- Ba₃CaFe₄O₁₆ in Pnma, No. 62: ML-r2SCAN+rVV10 shear modulus 22.6 GPa
- HoPO4 in I41/amd, interstitial Fe, in the growth that favours it most: ML-r2SCAN with HSE06 band edges (remark: further charges may be stable) formation energy with Fermi level in mid gap 3.96 eV
- InAuO₂ in Cmcm, No. 63: ML-r2SCAN meta-GGA (remark: without LO-TO splitting) top optical phonon 655 cm⁻¹
- bilayer Bi2TeS2: ML-r2SCAN+rVV10 (remark: this method failed a lab check) work of separation 0.278 J/m²
- AlSb/In0.625Al0.375As0.4375Sb0.5625 on InAs(001): ML-HSE06 with spin–orbit coupling (remark: this method failed a lab check) hole barrier from the first layer into the second -0.08 eV
- AgInGeS₄ in I4̄, No. 82: ML-HSE06 hybrid DFT electronic permittivity 5.44
- amorphous Y1O1.29N0.14 on Si: ML-r2SCAN with hybrid band edges (remark: a learned potential made the glass; this method failed a lab check) electron barrier 1.41 eV
- PtSi₂O₆(221̄) in C2/c, No. 15, from the bulk band edges: ML-HSE06 hybrid DFT ionization potential 8.55 eV
- Ba₂BGaSe₅ in Cmc2₁, No. 36: ML-HSE06 hybrid DFT energy of formation -1.27 eV per atom
- CuSeF in P2/m, No. 10: ML-GGA-PBEsol resistivity at 300 K 56 μΩ cm
- LaFe2In in Pmma, neutral In vacancy, In-rich: ML-r2SCAN meta-GGA defect formation energy 1.72 eV
- Zr₃TiN₄(111) in Pm3̄m, No. 221: ML-r2SCAN+rVV10 work function 3.57 eV
- C2/m Ga₂O₃ (100)/F4̄3m HoNiSb (110) stack: ML-r2SCAN+rVV10 with HSE06 band edges (remark: 4f levels left out) valence offset (film less substrate) -3.87 eV
- Ga₇N₆(0001) in P3m1, No. 156: an ML model of the study of adsorption in HSE06 (starting from r2SCAN's structures) adsorption energy of N by HSE06 1.34 eV
- CuAu(101) on LaScO3(100) (orthorhombic perovskite structure): ML-r2SCAN+rVV10 with HSE06 band edges electron barrier 2.77 eV
- Sc₇AlV₈O₃₂(100) in C2, No. 5: ML-r2SCAN meta-GGA surface energy 0.77 J/m²
- Co₄ScO₈ in C2/m, No. 12: ML-r2SCAN+U energy of formation -1.58 eV per atom
- RhO2 on ZnO(10-10): ML-r2SCAN meta-GGA interface energy 1.48 J/m²
- GaSiAsSe in P3̄m1, No. 164: ML-r2SCAN meta-GGA mean electron mass 0.37 electron masses
- Ti₃Al₂Sn₂O₁₁ in P3m1, No. 156: ML-HSE06 hybrid DFT predicted band gap 2.55 eV
- YAl₂ in P6₃/mmc, No. 194: ML-HSE06 hybrid DFT predicted band gap 0.00 eV
- LaRh₃ on GaN (0001): ML-r2SCAN meta-GGA interface energy 1.04 J/m²
- YSe on AlGaN₂ (101̄0): ML-r2SCAN with HSE06 band edges (remark: this method failed a lab check) electron barrier 1.63 eV
- amorphous Zr0.7Tm0.3O1.85 on 4H-SiC: ML-r2SCAN with hybrid band edges (remark: a learned potential made the glass; this method failed a lab check; 4f levels left out) electron barrier 0.33 eV
- BiGaO3 in P4mm: ML-r2SCAN meta-GGA hole mass 0.90 m_e
- selenium in aluminum at 700 K: ML-r2SCAN meta-GGA free energy of segregation to grain boundaries -0.88 eV
- Si₂₀Te₄₆Se₃₄ glass (at.%): ML-r2SCAN+rVV10 (remark: a learned potential made the glass) formation energy -0.12 eV/atom
- Zn0.0625Cd0.9375S0.0625Te0.9375/Zn0.4375Mg0.5625Te on CdTe(001): ML-HSE06 with spin–orbit coupling (remark: this method failed a lab check) electron barrier from the first layer into the second 0.78 eV
- Zn₄FeSe₅ in Cm, No. 8: ML-r2SCAN+rVV10 mean lattice thermal conductivity with one isotope of each element at 300 K by the Boltzmann equation in r2SCAN 11.5 W/(m K)
- I4₁/amd TiO₂ (101)/Cmcm BaCu₄S₃ (010) stack: ML-r2SCAN+rVV10 with HSE06 band edges valence offset (film less substrate) -3.19 eV
- ScHf₂N in C2/m, No. 12, neutral vacant N site, N-rich: ML-GGA-PBEsol defect formation energy 4.42 eV
- MoN (101̄1) with a TiAl (101) overlayer: ML-r2SCAN+rVV10 (remark: this method failed a lab check) work of separation 4.08 J/m²